These calculated values have been blurred a little, so none is exact

approximate DFT-HSE06 predicts that B on Si's site next to interstitial Na in alpha-quartz SiO2 [P3221] has a binding energy (positive if they attract) (B_Si(0) + Na_i(+1) → B_Si–Na_i(+1)) of 0.98 eV.